Estimates, from a fitted model

For each compound: ML-estimated compression modulus [gigapascals]; ML-estimated enthalpy of formation [eV/atom]; ML-estimated Debye θ [K]; ML-estimated thermal conductivity [W/(m K)]; ML-estimated volume per atom [Å³ per atom]
Zn0.11Ca2.89O4 (I41/amd) = 111, -2.87, 547, 5.1, 13.68
Y2Te2O9 (C2221) = 135, -2.33, 455, 3.89, 12.82
Fe0.08Cr1.92O3 (R-3c) = 226, -2.33, 689, 11.8, 9.63
BaC0.96Te0.04N2 = 58, -0.86, 251, 2.85, 17.40
Ta5S2 = 190, -0.61, 286, 2.92, 17.13
KAs3 = 14.2, -0.25, 175, 1.54, 30.4
CaNi3H2S5 = 45.4, -0.70, 299, 2.39, 16.00
Gd2CBr = 67, -1.21, 264, 5.4, 21.8
ZrTiFe (P63/mmc) = 126, -0.19, 322, 12.3, 16.92
Cs3TiF6 = 27.5, -3.33, 201, 0.73, 21.5
SrPtO3 = 152, -1.77, 356, 5.4, 12.44
RbSnI5 = 8.3, -0.78, 95.5, 0.358, 45.0
AgBi2I6.4F0.6 = 17.8, -0.51, 111, 0.270, 37.6
Cs2NaSc0.98Mn0.02F6 = 37.7, -3.59, 286, 1.36, 17.56
Y0.992La0.008As0.99P0.01O4 = 142, -2.73, 488, 9.7, 13.00
GaH6ClO4 = 24.7, -1.27, 343, 1.94, 10.65
RbCr(SiO3)2 = 101, -2.82, 549, 3.45, 12.63
Rb2Sc2Cl2O11 = 34.8, -1.53, 320, 1.60, 15.74
Eu0.75Sr0.25 = 11.4, -0.09, 120, 2.55, 48.6
SrN3 = 43.5, -0.30, 312, 2.61, 15.59
Nd6N3ClO4 = 106, -2.82, 322, 2.33, 17.41
Nb3In0.4851Bi0.0539Te4 = 74, -0.53, 208, 1.50, 24.8
CaFe(GeS3)2 = 42.5, -0.91, 282, 1.44, 21.4
CsAu0.96Rh0.04 = 14.9, -0.31, 105, 1.02, 38.5